Surrogate-model predictions (not calculations).

tetragonal SbCa4Au4 (space group I4/mmm) was studied in ML-DFT-r2SCAN, where its visible light transmittance of a 10 nm film equals 32.7 %.
Within ML-r2SCAN with HSE06 band edges, Zr replacing Zn in tetragonal BaLa2ZnO5 (space group I4/mcm) (at the chemical potential limit most favorable to the defect) (remark: further charges may be stable) is found to have an E_f(q = -1, EF = E_VBM) of 8.25 eV.
Within ML-DFT-r2SCAN, tetragonal Mg2Pt9Zn (space group I4/mmm) is found to have an elastic modulus c33 of 288 GPa.
rhombohedral La4TiP5 (space group R32) was studied in ML-DFT-r2SCAN, where its mass per unit volume equals 5.01 g/cc.
Within ML-DFT-r2SCAN, orthorhombic Zn2Cu11Ni12Sb3Pt10 (space group Pmmm) is found to have a largest sphere-integrated spin magnetisation of 0.66 μB.
Within ML-r2SCAN+rVV10 shifted to the HSE06 gap, monoclinic dicesium neptunyl tetrachloride (Cs2NpO2Cl4) (space group C2/m) is found to have a direct absorption edge (α = 1 μm⁻¹) of 4.48 eV.
Within ML-DFT-r2SCAN, Ta3AlCr3 (space group C2/m) is found to have a smallest principal value of unscreened ħω_p of 2.11 eV.
cubic ordered Ga0.875Al0.125P (space group F-43m) was studied in ML-DFT-r2SCAN, where its Poisson ratio (ν) equals 0.236.